Crystal	Space group	Method	Result
orthorhombic NiSO4	Pnma	ML-DFT-HSE06	ε_∞ 2.98
cubic ordered In0.75Al0.25P	P-43m	ML-DFT-r2SCAN	high-frequency dielectric constant ε_∞ (r2SCAN) 8.9